Estimated by a model fitted to DFT

| Crystal | Theory | Remark | Ideal work of separation [J m-2] |
|---|---|---|---|
| monoclinic V2O5(001) with a cubic TmAu(110) overlayer | ML-predicted r2SCAN+rVV10 | this method failed a lab check: work of separation | 2.88 |
| P6/mmm TaB2(10-11) on P-3m1 Ta2C(01-11) | ML-predicted r2SCAN+rVV10 | - | 4.01 |
| cubic SrS(100) with a cubic Mo3Ga(100) overlayer | ML-predicted r2SCAN+rVV10 | this method failed a lab check: work of separation | 1.07 |
| hexagonal AuSn(10-11) with a bcc Na(110) overlayer | ML-predicted r2SCAN+rVV10 | - | 1.47 |
| anti-Ruddlesden–Popper Ca4Bi2O(001) with a tetragonal Mo5Si3(100) overlayer | ML-predicted r2SCAN+rVV10 | this method failed a lab check: work of separation | 1.51 |
| rhombohedral Ge4As2Te7(0001) with a rhombohedral Bi(0001) overlayer | ML-predicted r2SCAN+rVV10 | this method failed a lab check: work of separation | 0.31 |
| Fm-3m LaH2(111) on I-42d AgGaSe2(110) | ML-predicted r2SCAN+rVV10 | this method failed a lab check: work of separation | 1.51 |
| Fm-3m Ni(100) on Fm-3m Ca(110) | ML-predicted r2SCAN+rVV10 | - | 2.62 |
| cubic BaF2(111) with an α-SrUO4(01-12) overlayer | ML-predicted r2SCAN+rVV10 | - | 0.49 |
| In(101) bonded to Si-terminated X1 oxyorthosilicate-type La2SiO5(010) | ML-predicted r2SCAN+rVV10 | this method failed a lab check: a work of adhesion's change between two substrates | 0.48 |
| Pm-3m NbIr3(100) on P63/mmc Zr(10-10) | ML-predicted r2SCAN+rVV10 | - | 5.94 |
| tetragonal TiSb2(101) with a tetragonal Sn(100) overlayer | ML-predicted r2SCAN+rVV10 | - | 1.21 |
| Pna21 ZnSiN2(120) on R-3m LiRhO2(0001) | ML-predicted r2SCAN+rVV10 | - | 1.31 |
| orthorhombic SrN6(001) with a hexagonal YCuO2(11-20) overlayer | ML-predicted r2SCAN+rVV10 | - | 1.02 |
| orthorhombic Ti3B4(001) with a β-Mn-type Mo3Al2C(110) overlayer | ML-predicted r2SCAN+rVV10 | - | 3.8 |
| CrB-type NiB(010) with a rhombohedral MoB2(10-11) overlayer | ML-predicted r2SCAN+rVV10 | - | 4.01 |